Neural-network predictions for possibly hypothetical materials (not simulated directly).

ML-DFT-r2SCAN predicts that the (110) surface of LiSiC2 (space group P-4n2) has a valence band maximum below the vacuum level of 3.99 eV. ML-r²SCAN with HSE06 band edges predicts that F on O's site in BiB3O6 (space group P21/c) (remark: further charges may be stable) has a (1+/0) level relative to the valence band maximum of 3.83 eV. ML-DFT-r2SCAN gives TaV₂₄Pt₆W (space group Cm, No. 8) a formation energy of -0.37 eV/atom. ML-r²SCAN+rVV10 predicts that B₄Sb₃As (space group I-42m, No. 121) has a bulk modulus B of 116 GPa. ML-HSE06 + spin-orbit coupling predicts that a GaP₀.₆₂₅As₀.₃₇₅/Ga₀.₁₈₇₅Al₀.₈₁₂₅As heterostructure on a (001) InP substrate (remark: this method failed a lab check) has a conduction-band edge of the second layer above that of the first layer of 0.21 eV. ML-r²SCAN+rVV10 predicts that amorphous 84.1B₂O₃-13.1TiO₂-2.8Li₂O (mol%) (remark: a learned potential made the glass) has a gravimetric density of 2.05 g cm⁻³. ML-r²SCAN+U gives the (0001) Mg₂BN₂F surface (space group R-3m, No. 166) a valence band maximum below the vacuum level of 5.58 eV. ML-DFT-r2SCAN gives Ba₂AcNaF₈ (space group I4/mmm, No. 139) an isotope-pure κph at T = 300 K, averaged over directions (BTE, r2SCAN) of 2.23 W/mK. ML-DFT-r2SCAN predicts that KRbHgS₂ (space group I-4m2, No. 119) has a CBM effective mass of 0.266 m_e. ML-r²SCAN+rVV10 predicts that amorphous 57.6TiO₂-17.6La₂O₃-24.7MgO (mol%) (remark: a learned potential made the glass) has an elastic modulus of 105 GPa. ML-DFT-r2SCAN predicts that Y₆Ir₇Al₁₆ (space group Fm-3m, No. 225) has a direction-averaged coefficient of linear thermal expansion (CLTE) at 300 K of 8.4 ppm/°C. ML-DFT-r2SCAN gives InAsO₃ (space group R3m, No. 160) an ion-clamped dielectric constant (r²SCAN) of 3.49.